At the ML-DFT-r2SCAN level, Hf18As6Ir2Pd in C2/m shows a 550 nm reflectance of 51 %.